Estimated by a model fitted to DFT

crystal; method; remark; work of separation [J/m²]
P4/mbm Mo₃B₂ (100) on an I4̄ Ni₃P (110) substrate; ML-estimated r2SCAN+rVV10; -; 4.25
Pm3̄m RuAl (111) on a Pm3̄m VIr₃ (111) substrate; ML-estimated r2SCAN+rVV10; -; 4.63
C2 Ni5Ge3(110) on Cmcm TlI(001); ML-estimated r2SCAN+rVV10; this method failed a lab check: work of separation; 0.89
R3̄m PtCoO₂ (011̄2) on a P4/mmm MnIr (101) substrate; ML-estimated r2SCAN+rVV10; -; 2.89
Fm3̄m Al (100) on a Cmcm HfSi₂ (021) substrate; ML-estimated r2SCAN+rVV10; -; 1.9
R-3m Bi3Se4(0001) on C2/m Sr2Ru3O10(100); ML-estimated r2SCAN+rVV10; -; 0.28
P6̄2m Pd₂Si (0001) on a Pm3̄m HfIr₃ (111) substrate; ML-estimated r2SCAN+rVV10; -; 3.95
film of Sc (0001) on Ta-terminated tungsten carbide-structured TaN (101̄1); ML-estimated r2SCAN+rVV10; this method has passed no lab check, and failed one on pairs that react; 3.71
Pa3̄ PdSb₂ (110) on a P4₂/mnm SnO₂ (110) substrate; ML-estimated r2SCAN+rVV10; this method failed a lab check: work of separation; 1.16
P4₂/n Zr₃Ge (100) on a P6₃/mmc MnAs (101̄0) substrate; ML-estimated r2SCAN+rVV10; -; 2.9
P6₃/mmc Zr₃Al₃C₅ (0001) on a R3̄m NaYS₂ (0001) substrate; ML-estimated r2SCAN+rVV10; this method failed a lab check: work of separation; 0.49
Aem2 Ta₃S₂ (010) on an I4₁/amd YSi₂ (001) substrate; ML-estimated r2SCAN+rVV10; -; 0.45
I-42d SiO2(001) on P4/mmm K2PdCl4(001); ML-estimated r2SCAN+rVV10; -; 0.65
C2/m TiO (001) on a P3₂21 SiO₂ (101̄0) substrate; ML-estimated r2SCAN+rVV10; this method failed a lab check: work of separation; 3.07
I-42d CuInS2(101) on P-3m1 SrZn2As2(10-11); ML-estimated r2SCAN+rVV10; -; 0.6
I4₁md NbAs (001) on a R3̄c ZnCO₃ (101̄4) substrate; ML-estimated r2SCAN+rVV10; this method failed a lab check: work of separation; 1.68
I4/mmm Sr₄As₂O (001) on a R3̄m B (011̄2) substrate; ML-estimated r2SCAN+rVV10; -; 2.01
P63/mmc Nb2AlC(0001) on I4/mmm MoSi2(110); ML-estimated r2SCAN+rVV10; -; 5.12
Pm-3m MgAu(100) on P21/m Ta2Se3(10-1); ML-estimated r2SCAN+rVV10; -; 1.11
P2₁/c MoO₂ (101̄) on a R3̄m Bi (011̄2) substrate; ML-estimated r2SCAN+rVV10; -; 0.48
Pm3̄m NdZn (110) on a C2/m As₂Te₃ (201) substrate; ML-estimated r2SCAN+rVV10; this method failed a lab check: work of separation; 1.78
F4̄3m GaN (110) on a Pnma Ca₃SiO (100) substrate; ML-estimated r2SCAN+rVV10; -; 1.51
P6₃/mmc Ti₂InN (0001) on a Fm3̄m ThN (100) substrate; ML-estimated r2SCAN+rVV10; -; 2.39
P6₃/mmc AlTi₄N₃ (0001) on a Fm3̄m ZrB₁₂ (111) substrate; ML-estimated r2SCAN+rVV10; -; 8.32